Learned estimates of DFT results (not simulated directly).

crystal	symmetry	case	functional	remark	result
GaInN<sub>2</sub>	P3m1, #156	N-on-Ga antisite defect	ML-r2SCAN with HSE06 band edges	further charges may be stable	charge-state transition level (0/-1) referenced to the VBM 1.5 eV
HfPb<sub>6</sub>Au<sub>2</sub>S<sub>5</sub>	P2<sub>1</sub>/m, #11	-	ML-r2SCAN+rVV10	-	enthalpy of formation -0.7 eV per atom
In0.0625Ga0.9375As/Si0.3125Ge0.65625Sn0.03125 on GaAs(110)	-	-	ML-HSE06+SOC	this method failed a lab check	conduction band offset ΔE<sub>c</sub> (positive if lower in In<sub>0.0625</sub>Ga<sub>0.9375</sub>As) 0.0 eV
Sb<sub>2</sub>Te<sub>3</sub>	R-3m, #166	(0001) facet	ML-r2SCAN+D4	-	ionization potential (IP) 5.0 eV
amorphous Si81Al15B4 oxide	-	-	ML-r2SCAN with HSE06's shift	a learned potential made the glass; this method failed a lab check	estimated band gap energy by the Tauc method 7.3 eV
SrCrO<sub>4</sub>	Cmcm, #63	-	ML-r²SCAN	-	conduction-band effective mass 2.4 m_0
In<sub>0.5</sub>Al<sub>0.125</sub>Ga<sub>0.375</sub>Sb/Ga<sub>0.5</sub>In<sub>0.5</sub>Sb grown on InSb(110)	-	-	ML-HSE06+SOC	this method failed a lab check	conduction band offset ΔE<sub>c</sub> (positive if lower in In<sub>0.5</sub>Al<sub>0.125</sub>Ga<sub>0.375</sub>Sb) -0.1 eV
Ga<sub>2</sub>SeS<sub>2</sub>	Imm2, #44	-	ML-r²SCAN	-	conduction-band effective mass 0.24 m_0
Mn3O2S	Ibam	(013) surface	ML-r²SCAN	-	surface energy γ 0.6 J/m²
amorphous SiO<sub>2</sub>/HfO<sub>2</sub> with a mixed-oxide dipole layer (75% C, 25% Ti)	-	-	ML-r²SCAN	a learned potential made the glass; this method failed a lab check; the HfO2 is largely crystalline	shift in threshold voltage -0.41 V
Rb4KAt5	Immm	-	ML-r2SCAN+rVV10	-	m<sub>h</sub>* 2.0 m_0
K3MgPtCl3O15	C2/c	O vacancy, in the growth that favours it most	ML-r2SCAN with HSE06 band edges	further charges may be stable	defect formation energy at mid-gap 0.8 eV
Tb<sub>3</sub>GaO<sub>6</sub>	Cmc2<sub>1</sub>, #36	-	ML-HSE	4f levels left out	estimated E<sub>gap</sub> 5.4 eV
double-layer GaORu	-	-	ML-r2SCAN+rVV10	this method failed a lab check	W<sub>sep</sub> 0.43 J/m²
SrSnO<sub>3</sub>/SrHfO<sub>3</sub> grown on KTaO<sub>3</sub>(001)	-	-	an ML model of a dielectric-dependent hybrid+SOC	this method failed a lab check	conduction band offset ΔE<sub>c</sub> (positive if lower in SrSnO<sub>3</sub>) 2.1 eV
ZnCr<sub>2</sub>O<sub>6</sub>	C2/m, #12	(40-3) facet, from the bulk band edges	ML-HSE	-	ionization potential (IP) 8.2 eV
Ba<sub>2</sub>YCuZn<sub>2</sub>	Ibam, #72	-	ML-r²SCAN	-	unscreened plasma frequency 2.5 eV
Ba<sub>3</sub>V<sub>4</sub>Ni<sub>3</sub>O<sub>16</sub>	P6<sub>3</sub>, #173	(10-10) facet	ML-r2SCAN+U	-	ionization potential (IP) 6.1 eV
Rb2Mg2FeH8	Pbam	-	ML-r²SCAN	-	m<sub>h</sub>* 17 m_0
Ba<sub>2</sub>YZrO<sub>6</sub>	C2/m, #12	neutral Ba vacancy, at the Ba-rich extreme	ML-r²SCAN	-	defect formation enthalpy ΔH<sub>f</sub> 8.6 eV
RbBaLaZr<sub>3</sub>O<sub>9</sub>	Cc, #9	(11-1) facet	ML-r²SCAN	-	surface energy γ 1.1 J/m²
a-Se-S-Ga-Ge (15 at.% S, 12 at.% Ga and 5 at.% Ge, balance Se)	-	-	ML-r2SCAN with HSE06's shift	a learned potential made the glass; this method failed a lab check	estimated band gap energy by the Tauc method 1.5 eV
ZrSi<sub>2</sub> in contact with AlGaN<sub>2</sub>(10-10)	-	-	ML-r²SCAN	-	specific interfacial energy 0.9 J/m²
BaAg<sub>7</sub>Au<sub>2</sub>	Pca2<sub>1</sub>, #29	-	ML-r²SCAN	-	resistivity ρ at 300 K 14 μΩ·cm
Ca2MgGa3H15	R-3	-	ML-r²SCAN	-	electronic dielectric constant 3.4
tetragonal PrSF(001)/cubic HfO<sub>2</sub>(110)	-	-	ML-r2SCAN+rVV10 with HSE06 band edges	4f levels left out	valence band offset ΔE<sub>v</sub> (positive if lower in HfO<sub>2</sub>) 0.2 eV
amorphous Al45Si21K18Mg16 oxide	-	-	ML-r2SCAN+rVV10	a learned potential made the glass	Young's modulus 76 GPa
Ba<sub>4</sub>TeSe<sub>3</sub>	R3m, #160	(11-20) facet	ML-r2SCAN+rVV10	-	ionization potential (IP) 4.4 eV
hexagonal Hf<sub>2</sub>S(10-12)/tetragonal AlInP<sub>2</sub>(100) [zincblende (110)] junction	-	-	ML-r2SCAN+rVV10	this method failed a lab check	ideal work of separation 2.6 J/m²
Ca<sub>3</sub>Al<sub>13</sub>Zn<sub>3</sub>Ga<sub>4</sub>Au<sub>21</sub>	Pmmm, #47	-	ML-r²SCAN	-	unscreened plasma frequency 5.1 eV
AlNi/a-Al<sub>2</sub>O<sub>3</sub> gate stack	-	-	ML-r²SCAN	a learned potential made the glass; this method failed a lab check	effective work function 3.9 eV
a-YSiON (19.2 at.% Y, 19.2 at.% Si, 50.5 at.% O and 11.1 at.% N)	-	-	an ML model of a learned potential	-	mass density 4.0 g/cm^3